Provenance: each value below was estimated by a machine-learned model emulating the named method, and none was calculated or measured. Some random noise has been added.

In the case of the complex formed when interstitial titanium joins a vacant site bordered by four Zn in substitutional positions in diamond cubic elemental silicon (Fd-3m, no. 227), the interstitial binding energy (relative to the existing neutral cluster and a distant neutral interstitial, positive if bound) from ML-predicted DFT-HSE06 is 1.27 eV.
Within the ML-predicted DFT-HSE06 approximation, the complex binding energy for neutral defects (energy released on pairing) for the Mo_N-Fe_i complex in sinoite (Si2N2O) takes the value 3.39 eV.
In ML-predicted DFT-HSE06, the total complex binding energy (summed formation energies of the neutral constituents minus that of the neutral cluster) associated with a vacancy decorated with one N and one P on adjacent substitutional sites in Ge is 3.0 eV.
Here the binding energy (positive if bound) for neutral pair from neutral constituents for the vacancy–W complex (Vac_O–W_Ge) in rutile germanium dioxide is given by ML-predicted DFT-HSE06 as about 0.7 eV.
System: the Sr(111)/C-ended tungsten carbide-structured WC(0001) junction incorporating 9.4e14 atoms/cm² of boron (remark: not checked against measurements); functional: ML-predicted DFT-r2SCAN; relaxed work of adhesion: 2.15 J m-2.
ML-predicted r2SCAN+rVV10 predicts the interfacial work of separation (both surfaces relaxed, impurity retained by the one that binds it more strongly) for Re(0001) in contact with Ta-ended CuAl2-structured Ta2B(001) across an interface containing 11.0 atoms/nm² of manganese (remark: this method has passed no lab check, and failed one on pairs that react) to be 5.1 J m-2.
Entry for the W(110)/orthorhombic perovskite-structured YAlO3(010) stack with fluorine at an areal density of 13.7 nm^-2 between the layers (remark: not checked against measurements): ML-predicted DFT-r2SCAN relaxed separation work = about 1.2 J m-2.
The work of adhesion (energy per area to part the interface into relaxed surfaces, leaving the impurity where the energy is lower) that ML-predicted DFT-r2SCAN assigns to the Ag(001)-on-HfO2(210) (polar orthorhombic hafnia type) interface carrying 6.1 sulfur atoms per square nanometre (remark: not checked against measurements) is 0.7 J m-2.
ML-predicted DFT-r2SCAN | an interface between Nb (bcc) and Si(110) containing the sulfur interstitial (remark: an idealized interface) | interface segregation energy (lowest-energy interface site minus semiconductor bulk site) | -1.75 eV
The association energy for neutral defects (isolated defects minus complex) for interstitial N next to interstitial Zn in diamond-cubic Ge (Fd-3m), according to ML-predicted DFT-HSE06, is 2.4 eV.
This section concerns an overlayer of Ir(111) on B-type pentoxide-structured Nb2O5(110) with fluorine at 0.42 monolayer coverage at the buried interface (remark: this method failed a lab check: a work of adhesion's change between two substrates), whose relaxed interfacial work of separation in ML-predicted r2SCAN+rVV10 is 1.3 J m-2.
System: interstitial aluminum at the interface of LaZn on Si(001) (remark: an idealized interface); functional: ML-predicted DFT-r2SCAN; interface segregation energy (lowest-energy interface site minus semiconductor bulk site): -3.12 eV.
Next is the Ca(001)/rhenium diboride-structured ReB2(11-20) boundary decorated with oxygen at an areal density of 9.8 nm^-2 (remark: this method has passed no lab check, and failed one on pairs that react), where ML-predicted r2SCAN+rVV10 puts the relaxed work of separation (cost per unit area of detaching the film, with the impurity on the more favourable face) at about 0.75 J m-2.
According to ML-predicted DFT-HSE06, the neutral-interstitial binding energy for an extra molybdenum atom between lattice sites added to a vacant site bordered by one C in substitutional positions in diamond-cubic germanium (Fd-3m, no. 227) equals 4.4 eV.
Density functional theory with ML-predicted DFT-r2SCAN puts the bulk-to-interface segregation energy for an interface between TaS2 and Si(001) containing a single scandium interstitial (remark: an idealized interface) at -5.0 eV.
If ML-predicted DFT-HSE06 is used for a vacancy of Mo next to Si on S's site in 2H-MoS2 (P63/mmc), the resulting E_b (> 0 is attractive) for neutral pair from neutral constituents is about 2.3 eV.
The ML-predicted DFT-HSE06 prediction for the binding energy Eb (neutral defects, isolated defects minus complex) of a pair made of a Mg atom occupying a Ge lattice site and a Li atom occupying a Ge lattice site (MgGe–LiGe) in zinc blende SiGe (an ordered alloy) is about 2.4 eV.
